Estimated by a model fitted to DFT

1. rhombohedral NaErS₂(0001) covered by rhombohedral RbErO₂(0001): ML-predicted r2SCAN+rVV10 work of separation (WoS) 1.01 J/m2
2. trigonal CaMg₂N₂(101̄1) covered by tetragonal Co₂B(110): ML-predicted r2SCAN+rVV10 (remark: this method failed a lab check: work of separation) work of separation (WoS) 2.07 J/m2
3. Ta(110)/V-terminated V₃Si(001): ML-predicted r2SCAN+rVV10 (remark: this method has passed no lab check, and failed one on pairs that react) interfacial cleavage energy 4.47 J/m2
4. Fm-3m TaC(100) on P63/mmc WB2(0001): ML-predicted r2SCAN+rVV10 work of separation (WoS) 4.29 J/m2
5. tetragonal ScPO₄(100) covered by tetragonal Zr₃Te(101): ML-predicted r2SCAN+rVV10 (remark: this method failed a lab check: work of separation) work of separation (WoS) 1.22 J/m2
6. scheelite-type ZrGeO₄(001) covered by trigonal ZrTe₂(0001): ML-predicted r2SCAN+rVV10 (remark: this method failed a lab check: work of separation) work of separation (WoS) 0.28 J/m2
7. I-42m Cu2HgSiTe4(110) on Fddd Sc2Te3(001): ML-predicted r2SCAN+rVV10 work of separation (WoS) 0.66 J/m2
8. Cmcm YGe(111) on P-3m1 Ac2O3(0001): ML-predicted r2SCAN+rVV10 (remark: this method failed a lab check: work of separation) work of separation (WoS) 1.28 J/m2
9. cubic HfO₂(111) covered by cubic LaH₂(111): ML-predicted r2SCAN+rVV10 (remark: this method failed a lab check: work of separation) work of separation (WoS) 1.05 J/m2
10. Hf(0001)/MgAl₂O₄(001): ML-predicted r2SCAN+rVV10 (remark: this method failed a lab check: a work of adhesion's change between two substrates) interfacial cleavage energy 1.29 J/m2
11. tetragonal Ba₂ZrO₄(110) covered by orthorhombic Y₃Ge₅(010): ML-predicted r2SCAN+rVV10 (remark: this method failed a lab check: work of separation) work of separation (WoS) 1.38 J/m2
12. cubic Nb₃Pt(100) covered by cubic Laves phase ZrW₂(100): ML-predicted r2SCAN+rVV10 work of separation (WoS) 6 J/m2
13. Pm-3m Ti3AlN(100) on P4/nmm CaHCl(001): ML-predicted r2SCAN+rVV10 (remark: this method failed a lab check: work of separation) work of separation (WoS) 0.36 J/m2
14. cubic Pd₃Sn(100) covered by cubic Fe(110): ML-predicted r2SCAN+rVV10 work of separation (WoS) 3.87 J/m2
15. orthorhombic CaTiO₃(010) covered by CsCl-type TmTl(100): ML-predicted r2SCAN+rVV10 (remark: this method failed a lab check: work of separation) work of separation (WoS) 3.49 J/m2
16. Pm-3m SrMg(100) on R-3m RbSmS2(0001): ML-predicted r2SCAN+rVV10 (remark: this method failed a lab check: work of separation) work of separation (WoS) 0.21 J/m2
17. half-Heusler YPtSb(110) covered by orthorhombic Pd₂B(110): ML-predicted r2SCAN+rVV10 (remark: this method failed a lab check: work of separation) work of separation (WoS) 2.15 J/m2
18. cubic Laves phase ScNi₂(111) covered by tetragonal Ni₃P(110): ML-predicted r2SCAN+rVV10 work of separation (WoS) 3.59 J/m2
19. Zr(0001)/NiGe(111): ML-predicted r2SCAN+rVV10 (remark: this method has passed no lab check, and failed one on pairs that react) interfacial cleavage energy 3.71 J/m2
20. tetragonal Rb₂HgO₂(110) covered by tetragonal Ti₂N(110): ML-predicted r2SCAN+rVV10 (remark: this method failed a lab check: work of separation) work of separation (WoS) 2.11 J/m2
21. pyrochlore Gd₂Ti₂O₇(100) covered by bcc Nb(100): ML-predicted r2SCAN+rVV10 (remark: this method failed a lab check: work of separation) work of separation (WoS) 1.94 J/m2
22. monoclinic Cu₂SiSe₃(010) covered by B1 NaI(110): ML-predicted r2SCAN+rVV10 work of separation (WoS) 0.26 J/m2
23. orthorhombic Nb₃B₄(101) covered by hexagonal VB₂(101̄1): ML-predicted r2SCAN+rVV10 work of separation (WoS) 3.7 J/m2
24. bcc Na(111) covered by rhombohedral Y₂C(101̄4): ML-predicted r2SCAN+rVV10 work of separation (WoS) 0.69 J/m2
25. zinc-blende BeTe(111)B covered by hexagonal Ru(0001): ML-predicted r2SCAN+rVV10 (remark: this method failed a lab check: work of separation) work of separation (WoS) 1.88 J/m2
26. rhombohedral RbErS₂(0001) covered by hexagonal WN(101̄0): ML-predicted r2SCAN+rVV10 (remark: this method failed a lab check: work of separation) work of separation (WoS) 0.36 J/m2
27. WC-type ZrTe(101̄1) covered by hexagonal TaB₂(101̄1): ML-predicted r2SCAN+rVV10 work of separation (WoS) 2.44 J/m2
28. tetragonal AgInSe₂(101) covered by trigonal Sb₂Te(0001): ML-predicted r2SCAN+rVV10 (remark: this method failed a lab check: work of separation) work of separation (WoS) 0.3 J/m2
29. CuZn(110)/C-terminated Ti₃AlC(001): ML-predicted r2SCAN+rVV10 (remark: this method has passed no lab check, and failed one on pairs that react) interfacial cleavage energy 2.57 J/m2
30. tetragonal CuInS₂(101) covered by orthorhombic YGe(001): ML-predicted r2SCAN+rVV10 (remark: this method failed a lab check: work of separation) work of separation (WoS) 1.46 J/m2
31. V(110)/Sr₂TiO₄(001): ML-predicted r2SCAN+rVV10 (remark: this method failed a lab check: a work of adhesion's change between two substrates) interfacial cleavage energy 1.59 J/m2
32. orthorhombic Ag₂BaSnS₄(001) covered by B2 HoRh(110): ML-predicted r2SCAN+rVV10 (remark: this method failed a lab check: work of separation) work of separation (WoS) 1.99 J/m2